Surrogate-model predictions

According to ML-r2SCAN, Cu on Zn moving with a neighbouring V_Zn with charge -2 in ZnSe (zinc-blende) has a kinetic barrier to long-range diffusion of 1.35 eV.
At the ML-HSE06 level, S on interstitial sites carrying total charge +2 in ZnTe (zinc-blende) shows an energy barrier for diffusion (excluding formation) of 0.87 eV.
According to ML-estimated HSE06, mobile interstitial C [-1] in germanium has a migration barrier of 0.52 eV.
According to surrogate r2SCAN, W_i, q = +2 in β-Ga2O3 has a long-range migration barrier of 1.2 eV.
According to estimated HSE06, Co on the Si site paired with a Si vacancy with charge -2 in SiC (F-43m) (3C) has a kinetic barrier to long-range diffusion of 3.55 eV.
According to surrogate HSE06, a complex of the Cr_i defect and interstitial Li at nearest-neighbour separation in c-Si (remark: shallow levels aren't counted) has a (+2/+1) level measured from the valence band maximum of 0.63 eV.
At the ML-predicted HSE06 level, the 1NN complex of As occupying one Ga site with the In_Ga substitutional defect in ZB GaAs (remark: shallow levels aren't counted) shows a transition level for +1/0 relative to the VBM of 0.81 eV.
According to ML-HSE06, the Al_Si-Na_Si complex in α-quartz SiO2 (P3221) has a binding energy (attraction positive) for Al_Si(0) + Na_Si(+1) → Al_Si–Na_Si(+1) of 1.99 eV.
At the ML-HSE06 level, Mo at an In site next to an O_i interstitial in ZB InP (remark: shallow levels aren't counted) shows a +1/0 charge-state transition energy above the VBM of 1.11 eV.
At the estimated HSE06 level, nitrogen substituting for oxygen paired with a Be_i interstitial in monoclinic HfO2 (P21/c) (remark: shallow levels aren't counted) shows a transition level above valence band (+5/+4) of 1 eV.
According to surrogate r2SCAN, interstitial Ru atoms carrying total charge 0 in garnet Y3Al5O12 has an energy barrier for diffusion (excluding formation) of 0.93 eV.
According to estimated HSE06, the Sr-on-W substitution next to substitutional Ti on the W site in 2H-WS2 (P63/mmc) (remark: shallow levels aren't counted) has a ε(-1/-2) referenced to the valence band edge of 0.85 eV.
At the ML-r2SCAN level, vacancy-assisted Co on N sites (with V_N) in TaN (WC-type) shows a diffusion barrier of 4.86 eV.
According to surrogate HSE06, a complex of As replacing a Mg atom and a B atom occupying a Mg site in MgO (Fm-3m) has a defect-pair binding energy for As_Mg(-1) + B_Mg(0) → As_Mg–B_Mg(-1) of 2.32 eV.
At the ML-predicted HSE06 level, one Fe atom in an interstitial position with a vacant Al site as its nearest neighbour in wurtzite AlN shows a E_B (neutral) of 5.56 eV.
At the estimated HSE06 level, Fe on Si's site next to Ga on O's site in zircon (ZrSiO4) shows a binding energy (positive if they attract) (Fe_Si(-1) + Ga_O(+1) → Fe_Si–Ga_O(0)) of 1.85 eV.